Surrogate-model predictions

corundum (Al2O3), N–Fe complex (N_O–Fe_i); ML-HSE06; complex binding energy ((N_O–Fe_i) (q = -1) from N_O (q = -1) + Fe_i (q = 0), positive if bound) 0.28 eV
α-quartz SiO2, Li–Na complex (Li_Si–Na_i); ML-HSE06 (remark: shallow levels aren't counted); donor level (+/0) above E_v 1.15 eV
Cu2 O1 [Pn-3m], In–Na complex (InCu–NaCu); surrogate HSE06 (remark: shallow levels aren't counted); donor level (+/0) above E_v 1.24 eV
4H-SiC [P63mc], Cu–O complex (Cu_i–O_i); ML-estimated HSE06; complex binding energy ((Cu_i–O_i) (q = +1) from Cu_i (q = +1) + O_i (q = 0), positive if bound) 0.85 eV
tungstenite (WS2) [P63/mmc], Cl–Ti complex (ClS–TiW); ML-estimated HSE06 (remark: shallow levels aren't counted); acceptor ionization energy (0/−) 0.16 eV
rutile SnO2, Br interstitial migration, q=-1; ML-predicted r2SCAN; migration barrier 0.34 eV
monoclinic HfO2, B interstitial migration, q=-1; ML-HSE06; migration barrier 1.89 eV
cubic BAs, In–P complex (InB–PAs); ML-estimated HSE06; complex binding energy (Fermi energy at the valence band edge, positive if bound) 0.28 eV
zincblende GaP, Cd–Ni complex (Cd_Ga–Ni_i); ML-estimated HSE06; complex binding energy ((Cd_Ga–Ni_i) (q = 0) from Cd_Ga (q = -1) + Ni_i (q = +1), positive if bound) 0.61 eV
2H-WSe2, Al–Fe complex (Al_W–Fe_i); ML-estimated HSE06 (remark: shallow levels aren't counted); donor level (+/0) above E_v 0.19 eV
diamond cubic Si [Fd-3m], Al–Au complex (AlSi–AuSi); ML-predicted HSE06; complex binding energy (neutral defects, positive if bound) 1.33 eV
hexagonal La2O3 [P-3m1], Cl–Hf complex (ClO–HfLa); estimated HSE06 (remark: shallow levels aren't counted); transition level (4+/2+) above E_v 0.49 eV